Estimates, from a fitted model

Columns: ML-estimated band gap energy [eV]; ML-estimated bulk modulus K [gigapascals]; ML-estimated volume per atom [Å³]; ML-estimated thermal conductivity [W/(m K)]
NaSmO2, 5.39 86 14.69 4.1
Co0.25Ba0.9Tl0.1S2, 1.60 40.4 26.2 0.8
Dy5C3O5F, 2.69 142 13.71 3.2
NbAgS2O7, 3.01 36.9 13.74 1.4
MgCu4Ge2Se6, 1.18 64 21.4 1.2
PbPO2Br, 3.49 41.1 19.01 0.9
Sr0.9La1.1FeSbO6, 1.82 152 12.95 2.6
CdBr, 2.69 21.2 29.2 1.1
Mn0.6Zn0.4GeN2, 2.61 168 11.89 10
SnH5CI2.18Br0.82N2, 1.77 10.2 20.0 1.1
In5Cu0.97Au0.03Br8, 1.79 19.6 31.3 0.60
Pt0.97S1.8Se0.2, 0.87 51 18.59 27
NaGeP, 1.25 43.5 22.0 4.1
AsSeRh, 1.03 148 17.35 10
CaW0.92Mo0.08O4, 4.56 83 12.96 3.1
CsTl0.9Br1.8Cl1.2, 2.34 13.0 36.4 0.34